crystal; method; remark; electron barrier [eV]
TaN(110) contact to monolayer SnSe2; ML-r2SCAN+rVV10 with HSE06 band edges; this method failed a lab check; 0.2
monolayer ZrS3 on Td-WTe2; ML-r2SCAN+rVV10 with HSE06 band edges; this method failed a lab check; 0.2
Nb(100) contact to monolayer GeS; ML-r2SCAN+rVV10 with HSE06 band edges; this method failed a lab check; 1.1
monolayer antimonene on VTe2; ML-r2SCAN+rVV10 with HSE06 band edges; this method failed a lab check; 1.2
Ni(111) contact to monolayer GaSe; ML-r2SCAN+rVV10 with HSE06 band edges; this method failed a lab check; 0.9
VN(100) contact to monolayer WSe2; ML-r2SCAN+rVV10 with HSE06 band edges; this method failed a lab check; 0.4
ZrSiSe contact to monolayer MoSSe (S side down); ML-r2SCAN+rVV10 with HSE06 band edges; this method failed a lab check; 0.6
Cd(10-10) contact to monolayer GeS; ML-r2SCAN+rVV10 with HSE06 band edges; this method failed a lab check; 0.8
NiAl(110) contact to monolayer TiS3; ML-r2SCAN+rVV10 with HSE06 band edges; this method failed a lab check; 0.1
Rh(110) contact to monolayer BiOBr; ML-r2SCAN+rVV10 with HSE06 band edges; this method failed a lab check; -0.4
monolayer phosphorene on Zr(0001); ML-r2SCAN+rVV10 with HSE06 band edges; this method failed a lab check; 0.8
monolayer SnSe2 on Bi(0001); ML-r2SCAN+rVV10 with HSE06 band edges; this method failed a lab check; 0.1
NiAl(110) contact to monolayer GaSe; ML-r2SCAN+rVV10 with HSE06 band edges; this method failed a lab check; 1.0
IrTe2 contact to monolayer Bi2Te3; ML-r2SCAN+rVV10 with HSE06 band edges; this method failed a lab check; -0.2
MoSi2(110) contact to monolayer MoTe2; ML-r2SCAN+rVV10 with HSE06 band edges; this method failed a lab check; 0.5
monolayer MoTe2 on Fe(110); ML-r2SCAN+rVV10 with HSE06 band edges; this method failed a lab check; 0.7
monolayer ZrSe2 on Ni(111); ML-r2SCAN+rVV10 with HSE06 band edges; this method failed a lab check; 0.3
Sn(101) contact to monolayer Bi2Te3; ML-r2SCAN+rVV10 with HSE06 band edges; this method failed a lab check; -0.7
Ti3C2Cl2 contact to monolayer h-BN; ML-r2SCAN+rVV10 with HSE06 band edges; this method failed a lab check; 3.6
PdBi2 contact to monolayer PdSe2; ML-r2SCAN+rVV10 with HSE06 band edges; this method failed a lab check; 0.6
Pt3Sn(111) contact to monolayer SnS; ML-r2SCAN+rVV10 with HSE06 band edges; this method failed a lab check; 1.1
Cu(100) contact to monolayer ZrSe2; ML-r2SCAN+rVV10 with HSE06 band edges; this method failed a lab check; 0.2
ZrC(100) contact to monolayer PtS2; ML-r2SCAN+rVV10 with HSE06 band edges; this method failed a lab check; 0.6
VSe2 contact to monolayer PdSe2; ML-r2SCAN+rVV10 with HSE06 band edges; this method failed a lab check; 1.4
ZrSiSe contact to monolayer phosphorene; ML-r2SCAN+rVV10 with HSE06 band edges; this method failed a lab check; 0.9
monolayer SnO on Al(100); ML-r2SCAN+rVV10 with HSE06 band edges; this method failed a lab check; 1.7
Hf(0001) contact to monolayer Bi2Se3; ML-r2SCAN+rVV10 with HSE06 band edges; this method failed a lab check; -0.5
TaSe2 contact to monolayer BiOCl; ML-r2SCAN+rVV10 with HSE06 band edges; this method failed a lab check; 0.9
Pb(110) contact to monolayer ZrS3; ML-r2SCAN+rVV10 with HSE06 band edges; this method failed a lab check; 0.1
AuAl2(111) contact to monolayer Sb2Te3; ML-r2SCAN+rVV10 with HSE06 band edges; this method failed a lab check; -0.4
monolayer h-BN on NbN(100); ML-r2SCAN+rVV10 with HSE06 band edges; this method failed a lab check; 1.3
As(01-12) contact to monolayer ZrSe3; ML-r2SCAN+rVV10 with HSE06 band edges; this method failed a lab check; 0.4